Machine-learning estimates, not calculations

ML-HSE06 hybrid DFT predicts that a carbon substitutional on hafnium next to a lutetium substitutional on hafnium in baddeleyite-type HfO₂ has a binding energy of the complex (positive = bound) for C_Hf⁻² + Lu_Hf⁻¹ → (C_Hf-Lu_Hf)⁻³ of -0.04 eV.

ML-estimated HSE06 hybrid DFT predicts that interstitial fluorine next to interstitial lithium in 4H-SiC has a binding energy of the complex (positive = bound) for neutral defects of 4.23 eV.

estimated HSE06 hybrid DFT predicts that interstitial manganese next to interstitial nickel in c-Si has a binding energy of the complex (positive = bound) for Mnᵢ⁺² + Niᵢ⁰ → (Mnᵢ-Niᵢ)⁺² of 0.22 eV.

ML-predicted HSE06 hybrid DFT predicts that a barium substitutional on zirconium next to interstitial hydrogen in monoclinic ZrO₂ has a binding energy of the complex (positive = bound) for Ba_Zr⁻² + Hᵢ⁺¹ → (Ba_Zr-Hᵢ)⁻¹ of 0.71 eV.

ML-predicted HSE06 hybrid DFT predicts that an yttrium substitutional on gallium next to interstitial fluorine in α-GaN has a binding energy of the complex (positive = bound) for Y_Ga⁰ + Fᵢ⁺¹ → (Y_Ga-Fᵢ)⁺¹ of 0.55 eV.

ML-predicted HSE06 hybrid DFT predicts that a vacant silicon site next to interstitial potassium in alpha-quartz SiO₂ (P3₂21) has a binding energy of the complex (positive = bound) for E_F at the VBM of 1.13 eV.

ML-predicted HSE06 hybrid DFT gives a magnesium substitutional on boron next to interstitial carbon in c-BN a binding energy of the complex (positive = bound) for E_F at the CBM of -0.07 eV.